Properties predicted by machine learning for known or invented materials

When Ba₇Mg₂Mn₃V₂O₂₀ (R-3m, rhombohedral) is calculated with ML-r2SCAN+U+rVV10 (remark: without LO-TO splitting), the top zone-centre optical mode is 842 1/cm. We ran ML-r2SCAN on C₁₅H₁₈N₂O₄ (P-1, triclinic) (remark: without LO-TO splitting) and found that its top zone-centre optical mode is 3224 1/cm. We ran ML-r2SCAN on CaMg₂AsP (P3m1, trigonal) (remark: without LO-TO splitting) and found that its top zone-centre optical mode is 318 1/cm. When Li₅Be₃₅BiRhO₃₇ (P-42₁m, tetragonal) is calculated with ML-r2SCAN (remark: without LO-TO splitting), the top zone-centre optical mode is 1108 1/cm. When Cu₂Si₃ (P4/m, tetragonal) is calculated with ML-r2SCAN (remark: without LO-TO splitting), the top zone-centre optical mode is 437 1/cm. We ran ML-r2SCAN on LaMgSbO (P4/nmm, tetragonal) (remark: without LO-TO splitting) and found that its top zone-centre optical mode is 412 1/cm. We ran ML-HSE06 on Zn₂GaTaN₄ (Pbca, orthorhombic) (remark: without LO-TO splitting) and found that its top zone-centre optical mode is 879 1/cm. We ran ML-r2SCAN on LiBaBO3 (P21/c) (remark: without LO-TO splitting) and found that its top zone-centre optical mode is 1277 1/cm.